Formula  Space group  Theory  Direct absorption onset at α = 1 μm⁻¹ [eV]
Cu2ZnP2S6  Cmmm  ML-r²SCAN+rVV10 shifted to the HSE06 gap  2.86
CuCa2F6  I4/mmm  ML-r²SCAN shifted to the HSE06 gap  4.47
LaCo2F7  P21/c  ML-r²SCAN+U shifted to the HSE06 gap  5.63
SbH6N2OSF2  P-1  ML-r²SCAN+rVV10 shifted to the HSE06 gap  4.26
Rb2UO2F4  C2/m  ML-r²SCAN shifted to the HSE06 gap  6.17
CsRbAgBr3  R3  ML-r²SCAN+rVV10 shifted to the HSE06 gap  4.08
Rb2KHg2Cl7  I4/mmm  ML-r²SCAN+rVV10 shifted to the HSE06 gap  3.23
CsKAuP  P21/m  ML-r²SCAN+rVV10 shifted to the HSE06 gap  1.67
ErScNi3Br2O11  P21/c  ML-r²SCAN+U shifted to the HSE06 gap  4.00
SrMgSn  Pnma  ML-r²SCAN shifted to the HSE06 gap + SOC  0.54
KLiBa2(O2)F4  C2/c  ML-r²SCAN+rVV10 shifted to the HSE06 gap  5.82
Ag5GaS4  Immm  ML-r²SCAN shifted to the HSE06 gap  1.10
AlBi8B16As7  P1  ML-r²SCAN+rVV10 shifted to the HSE06 gap  1.34
K2In2TeS6  C2/m  ML-r²SCAN shifted to the HSE06 gap  2.77
C16H12F3PO3  P-1  ML-r²SCAN+rVV10 shifted to the HSE06 gap  4.50
CdAl2Ge2O8  P-3  ML-r²SCAN shifted to the HSE06 gap  5.48
RbCeGaS4  P21/m  ML-r²SCAN+rVV10 shifted to the HSE06 gap  1.68
BiB2OF7  Imm2  ML-r²SCAN shifted to the HSE06 gap  7.02
RbY(TeO4)2  P-3  ML-r²SCAN shifted to the HSE06 gap  5.14
C8H6N2O4  C2221  ML-r²SCAN+rVV10 shifted to the HSE06 gap  3.53
C20H23N3O7  P1  ML-r²SCAN+rVV10 shifted to the HSE06 gap  3.13
Li3Fe2CoSb3O12  C2221  ML-r²SCAN+U shifted to the HSE06 gap  2.61
Ba2Li4SiGeSe2S6  P21  ML-r²SCAN+rVV10 shifted to the HSE06 gap  3.78
Sr3AlP3  P21/c  ML-r²SCAN shifted to the HSE06 gap  2.26
CsGaAsH  P3m1  ML-r²SCAN shifted to the HSE06 gap  1.58
Y4Zr3Ru2O12  Pc  ML-r²SCAN shifted to the HSE06 gap  1.66
Sr3PbRuBiO9  P-3m1  ML-r²SCAN+U shifted to the HSE06 gap  1.33
Fr2LiPaS4  P2/m  ML-r²SCAN+rVV10 shifted to the HSE06 gap  2.90
RbMgF3  Pm-3m  ML-r²SCAN shifted to the HSE06 gap  9.45
Cs2Mn2Tl6Br3Cl9  P4/mnc  ML-r²SCAN+U+rVV10 shifted to the HSE06 gap  3.83
ordered Cs0.5Na0.5O  Amm2  ML-r²SCAN shifted to the HSE06 gap + SOC  3.73
Ca3Y2UP6  C2/m  ML-r²SCAN+rVV10 shifted to the HSE06 gap  1.56